Learned estimates of DFT results for known or invented materials (not first-principles results):

When CoAl(110) on B2O3(01−11) (trigonal boria structure) is calculated with ML-r2SCAN+rVV10 (remark: this method failed a lab check), the work of separation is 0.34 J/m².

When orthorhombic In2 Mg1 O4 (space group Imma) is calculated with ML-HSE06 hybrid DFT, the predicted E$_{gap}$ is 2.96 eV.

We ran ML-r2SCAN with HSE06 band edges on Si on V's site in V2WO8 (space group Cm) (remark: further charges may be stable) and found that its (0/-1) CTL above the VBM is 1.39 eV.

We ran ML-GGA-PBEsol on the (10-14) surface of Ta3O (space group R-3c) and found that its WF is 3.89 eV.

When Nb on Mg's site in MgSn2O5 (space group Cmcm) is calculated with an ML model of the study of a defect (r2SCAN, against HSE06's band edges) (remark: further charges may be stable), the ΔE$_f$ of the defect at midgap under optimal growth conditions for its formation is -1.35 eV.

We ran ML-r2SCAN meta-GGA on LaSn$_3$/AlN(000-1) and found that its specific interfacial energy is 1.37 J/m².

We ran ML-r2SCAN with HSE06 band edges on Ir/6H-SiC(000-1) (remark: this method failed a lab check) and found that its electron injection barrier is 0.89 eV.

We ran ML-r2SCAN+rVV10 on amorphous silicon zirconium yttrium oxynitride (Si$_{0.6}$Zr$_{0.26}$Y$_{0.14}$O$_{0.791}$N$_{0.76}$) (remark: a learned potential made the glass) and found that its modulus of elasticity is 139 GPa.

We ran an ML model of a learned potential on a-Si–Te–Se (7 at.% Si, 28 at.% Te and 65 at.% Se) and found that its mass density (ρ) is 4.47 g/cm³.

We ran ML-r2SCAN meta-GGA on triclinic As3 Li3 Lu3 O15 Y1 (space group P-1) and found that its average electron effective mass is 0.54 mₑ.

We ran ML-r2SCAN+rVV10 on the (100) surface of ZnF2·2H2O (space group I-4m2) and found that its valence band maximum below the vacuum level is 7.95 eV.

We ran ML-r2SCAN meta-GGA on MoZnAl2 (space group I-4m2) and found that its predicted E$_{gap}$ is 0.00 eV.

We ran ML-r2SCAN+rVV10 on CoSi$_2$(111)/1L SnS$_2$ and found that its unrelaxed work of adhesion is 0.90 J/m².

When trigonal Np1 O6 Ta2 (space group P-31m) is calculated with ML-r2SCAN+U, the predicted E$_{gap}$ is 0.08 eV.

When Y6In2SiS14 (space group P3) (at 300 K) is calculated with ML-r2SCAN meta-GGA, the isotope-pure lattice thermal conductivity (LTC) is 1.24 W m-1 K-1.

We ran ML-r2SCAN meta-GGA on hexagonal As3 Sc10 Sn3 (space group P-62m) and found that its G-modulus is 58 GPa.